Surrogate-model predictions

Rh(100) [Fm-3m]/SrF2(110) [Fm-3m] junction by ML-estimated r²SCAN+rVV10 (remark: this method failed a lab check: work of separation) => work of separation per unit area 0.59 J m-2
Si2N2O(010) covered by Hf(0001) by ML-estimated r²SCAN+rVV10 (remark: this method failed its lab check) => interface separation energy 3.02 J m-2
CuAl2(110) [I4/mcm]/Hf3Al3C5(0001) [P6_3/mmc] junction by ML-estimated r²SCAN+rVV10 => work of separation per unit area 2.44 J m-2
Ce(111) on Mo-ended Mo2B(001) (CuAl2 structure) by ML-estimated r²SCAN+rVV10 (remark: this method has passed no lab check, and failed one on pairs that react) => interface separation energy 3.69 J m-2
LuRh2(111) [Fd-3m]/Sr2PdO3(001) [Immm] junction by ML-estimated r²SCAN+rVV10 (remark: this method failed a lab check: work of separation) => work of separation per unit area 1.75 J m-2
Y5Si3(0001) [P6_3/mcm]/Ca2PI(0001) [R-3m] junction by ML-estimated r²SCAN+rVV10 (remark: this method failed a lab check: work of separation) => work of separation per unit area 0.64 J m-2
P4/mmm BaNb7O9(001) on P-6m2 TaN(10-10) by ML-estimated r²SCAN+rVV10 => work of separation per unit area 1.94 J m-2
Cr(110) [Im-3m]/Ba3MgNb2O9(01-11) [P-3m1] junction by ML-estimated r²SCAN+rVV10 (remark: this method failed a lab check: work of separation) => work of separation per unit area 2.23 J m-2
PtSb(10-11) [P6_3/mmc]/Cu2ZnSiTe4(001) [I-42m] junction by ML-estimated r²SCAN+rVV10 (remark: this method failed a lab check: work of separation) => work of separation per unit area 1.18 J m-2
Pm-3m Pd3Sn(111) on Pm-3m ScPd3(111) by ML-estimated r²SCAN+rVV10 => work of separation per unit area 3.53 J m-2
P6/mmm LaZn5(10-10) on Fd-3m Si(100) by ML-estimated r²SCAN+rVV10 (remark: this method failed a lab check: work of separation) => work of separation per unit area 2.34 J m-2
Sr3SiO5(101) [P4/ncc]/Ge2As2Te5(0001) [P-3m1] junction by ML-estimated r²SCAN+rVV10 => work of separation per unit area 0.67 J m-2
Mo2N(101) [I4_1/amd]/Co2Al9(001) [P2_1/c] junction by ML-estimated r²SCAN+rVV10 => work of separation per unit area 4.61 J m-2
NiB(010) [Cmcm]/YbPd(110) [Pm-3m] junction by ML-estimated r²SCAN+rVV10 => work of separation per unit area 2.74 J m-2
Fm-3m Au(111) on I-42d CuAlS2(103) by ML-estimated r²SCAN+rVV10 (remark: this method failed a lab check: work of separation) => work of separation per unit area 1.1 J m-2
Ni3Si(100) [Pm-3m]/SiTe2(10-10) [P-3m1] junction by ML-estimated r²SCAN+rVV10 => work of separation per unit area 2.74 J m-2
ZrC(100) [Fm-3m]/KMgH3(110) [Pm-3m] junction by ML-estimated r²SCAN+rVV10 (remark: this method failed a lab check: work of separation) => work of separation per unit area 1.25 J m-2
LaRh(010) [Cmcm]/TiAl3(112) [I4/mmm] junction by ML-estimated r²SCAN+rVV10 => work of separation per unit area 2.09 J m-2
BN(110) [F-43m]/La2O2S(0001) [P-3m1] junction by ML-estimated r²SCAN+rVV10 => work of separation per unit area 1.66 J m-2
Y2BiO2(101) [I4/mmm]/SrO(100) [Fm-3m] junction by ML-estimated r²SCAN+rVV10 (remark: this method failed a lab check: work of separation) => work of separation per unit area 1.1 J m-2
PbS(110) [Fm-3m]/MgF2(110) [P4_2/mnm] junction by ML-estimated r²SCAN+rVV10 => work of separation per unit area 0.36 J m-2
YAg(111) [Pm-3m]/V3B4(110) [Immm] junction by ML-estimated r²SCAN+rVV10 => work of separation per unit area 3.01 J m-2
Au(100) [Fm-3m]/Ag2SO4(111) [Fddd] junction by ML-estimated r²SCAN+rVV10 (remark: this method failed a lab check: work of separation) => work of separation per unit area 1.22 J m-2
CoGe2(201) [Cmce]/NdPdBi(110) [F-43m] junction by ML-estimated r²SCAN+rVV10 (remark: this method failed a lab check: work of separation) => work of separation per unit area 1.87 J m-2
ZrRh3(100) [Pm-3m]/LaMg(110) [Pm-3m] junction by ML-estimated r²SCAN+rVV10 => work of separation per unit area 3.8 J m-2
NbN(001) covered by V(110) by ML-estimated r²SCAN+rVV10 (remark: this method has passed no lab check, and failed one on pairs that react) => interface separation energy 3.7 J m-2
Ti3Se4(10-10) [P6_3/m]/Ba3MgNb2O9(11-20) [P-3m1] junction by ML-estimated r²SCAN+rVV10 (remark: this method failed a lab check: work of separation) => work of separation per unit area 1.59 J m-2
PtAl(110) [P2_13]/NiSb(0001) [P6_3/mmc] junction by ML-estimated r²SCAN+rVV10 => work of separation per unit area 3.1 J m-2
P213 PdGa(111) on Pm-3n V3Sb(100) by ML-estimated r²SCAN+rVV10 => work of separation per unit area 3.34 J m-2
Co2MnSi(110) [Fm-3m]/GaAs(110) [F-43m] junction by ML-estimated r²SCAN+rVV10 (remark: this method failed a lab check: work of separation) => work of separation per unit area 2.21 J m-2
Cr(100) [Im-3m]/KLaO2(10-14) [R-3m] junction by ML-estimated r²SCAN+rVV10 (remark: this method failed a lab check: work of separation) => work of separation per unit area 0.71 J m-2
Fm-3m ErSb(100) on Fm-3m Pt(110) by ML-estimated r²SCAN+rVV10 => work of separation per unit area 3.19 J m-2